Surrogate-model predictions

m-hafnium dioxide, manganese-for-hafnium substitution next to an iodine-for-oxygen substitution by ML-predicted HSE → complex binding energy (positive means attraction) for neutral defects 4.99 eV
sapphire (aluminium oxide), sodium interstitial next to an aluminum vacancy by ML-estimated HSE → complex binding energy (positive means attraction) for EF at the VBM 0.47 eV